The following values are all machine-learning estimates of the named functional's results, rather than calculations or measurements. Some random noise has been added.

Our ML-estimated HSE06 estimate of the total complex binding energy (summed formation energies of the neutral constituents minus that of the neutral cluster) for a single SeSb3V defect in Si is 7.2 eV.
Method: ML-estimated HSE06; property: defect binding energy (pair and separate parts all uncharged, positive means bound); structure: a defect pair in SiGe, ordered as zinc blende (the real alloy is random) with an extra Au atom between lattice sites next to the Cr-on-Si substitution; value: 2.5 eV.
Based on ML-estimated HSE06, the binding energy (separated minus paired, all defects neutral) for rutile TiO2 containing the Be-on-Ti substitution and a single vanadium atom replacing Ti as nearest neighbours is estimated at 3.18 eV.
Note on an interface holding 9.6e14 atoms/cm² of S between RuAl(110) and SrHfO3(001) (orthorhombic perovskite structure) (remark: not checked against measurements): relaxed adhesion energy (work per area to split the interface, minimized over which surface keeps the impurity) with ML-estimated r2SCAN is about 0.09 J/m².
Note that the ML-estimated r2SCAN interfacial segregation energy for the Fe interstitial at the interface of Ge(001) with an overlayer of Ni2Si (remark: an idealized interface) is about -2.54 eV.
The table lists the ML-estimated HSE06 interstitial trapping energy for Ge (Fd-3m) containing a single N interstitial attached to a monovacancy with four Ga substituted in its first shell (remark: all defects neutral) as 5.0 eV.
The ML-estimated HSE06 number for the binding energy (drop in energy from two distant neutral defects to one neutral pair) of Bi at a site normally held by O adjacent to the B interstitial in Ga2O3 is 0.3 eV.
ML-estimated HSE06 | the nearest-neighbour configuration of a single Nb interstitial and substitutional Cu on the Si site in Si (Fd-3m) (remark: all defects neutral) | pair binding energy | about 2.2 eV
If you need the interfacial segregation energy for Tl (hcp) on Si(001) with a single Al atom replacing Si at the interface (remark: an idealized interface), ML-estimated r2SCAN gives -1.18 eV.
Modelling the Cr(110)/anti-CdI2-type Ta2C(01-11) interface with N at a dose of 5.7e14 cm^-2 (remark: this method has passed no lab check, and failed one on pairs that react) with ML-estimated r2SCAN+rVV10, one finds that the relaxed separation energy per unit area is 3.2 J/m².
ML-estimated r2SCAN | a layer of Sb(0001) on a substrate of Hf-ended aluminium diboride-type HfB2(0001) with 1.4e15 atoms/cm² of B sandwiched between them (remark: not checked against measurements) | relaxed work of adhesion | about 1.3 J/m2
Based on ML-estimated r2SCAN, the work of adhesion (energy per area to part the interface into relaxed surfaces, leaving the impurity where the energy is lower) for a film of Pd(001) on ZrO2(110) (polar orthorhombic hafnia structure) with O impurities at 1.2e15 cm⁻² at the interface (remark: not checked against measurements) is estimated at 0.1 J/m2.
Method: ML-estimated r2SCAN+rVV10; property: relaxed work of separation (cost per unit area of detaching the film, with the impurity on the more favourable face); structure: MgF2(100) (rutile structure) covered first with C at a coverage of 2/3 ML and then with Ga(010) (remark: this method failed a lab check: a work of adhesion's change between two substrates); value: 0.3 J/m².
The ML-estimated r2SCAN prediction for the interfacial dopant segregation energy of the Pd interstitial located at the SiGe(001)/PdSn3 boundary (remark: an idealized interface) is -2.0 eV.
With exchange and correlation described by ML-estimated HSE06, the pair binding energy for the first-neighbour pair formed by the Mo_i defect and interstitial Ni in Si (Fd-3m) (remark: all defects neutral) is about 0.95 eV.
Checked the ML-estimated r2SCAN best-site segregation energy for an extra Co atom between lattice sites in the interfacial region of V3Si (A15)/Si(110) (remark: an idealized interface) and got -2.1 eV.
In the case of the 1NN complex of the Au interstitial with Sb substituting for Si in SiGe, the binding energy (neutral pair relative to its separate neutral parts, positive if bound) from ML-estimated HSE06 is 0.8 eV.
Our ML-estimated r2SCAN+rVV10 estimate of the relaxed adhesion energy (work per area to split the interface, minimized over which surface keeps the impurity) for Sn(100) on 4H-type SiC(11-20) with S at 0.92 monolayer coverage between them (remark: this method failed its lab check) is 0.5 J/m2.
